Surrogate-model predictions

## cubic LiCl (100) deposited on cubic GaSb (110)
surrogate r2SCAN+rVV10 results
work of separation: 0.21 J/m²

## cubic YSe (100) deposited on tetragonal Rb2CaH4 (001)
surrogate r2SCAN+rVV10 results
remark: this method failed a lab check: work of separation
work of separation: 0.31 J/m²